Estimates from a network trained on simulations for known or invented materials (not first-principles results)

When a-As21Sb38Se41 is calculated with ML-DFT-r2SCAN (remark: a learned potential made the glass), the static dielectric constant is 26.

When the (100) facet of CsAg2SiS2F3 (No. 81) is calculated with ML-DFT-r2SCAN, the surface energy γ is 0.2 J/m2.

When Ti3Fe2Be (No. 123) is calculated with ML-optB86b-vdW, the estimated energy band gap is 0.0 eV.

We ran ML-r²SCAN with HSE06's shift on amorphous 53.2In2O3-30.3Al2O3-16.5ZnO (mol%) (remark: a learned potential made the glass; this method failed a lab check) and found that its estimated band gap energy by the Tauc method is 2.7 eV.